C3H3N3S3 [P-1], interstitial N; ML-r²SCAN with HSE06 band edges (remark: further charges may be stable); acceptor ionization energy (0/-1): 1.69 eV
Dy4Sb3 [I-43d]; ML-DFT (r2SCAN); intrinsic resistivity at 300 K: 123 uOhm cm
(4-1-32)-oriented Tl3ZnW3O12 surface [No. 148]; ML-DFT (r2SCAN); surface energy per unit area: 0.33 J/m²
(2 1 1)-oriented Mg3Rh4Al surface [No. 229]; ML-DFT (r2SCAN); work function φ: 4.08 eV